Surrogate-model predictions

According to ML-estimated HSE06, a complex of Ni on the Zr sublattice and a single Hf atom replacing Zr at nearest-neighbour separation in monoclinic ZrO2 (remark: shallow levels aren't counted) has a ε(-1/-2) referenced to the valence band edge of 1.66 eV.

At the ML-estimated HSE06 level, As substituting for O as a nearest neighbour of a single Cu atom replacing Zr in Hf0.5Zr0.5O2 in hafnia's polar orthorhombic form, with Hf and Zr in alternate (001) planes (remark: shallow levels aren't counted) shows a E(-2/-3) − E_VBM of 3.35 eV.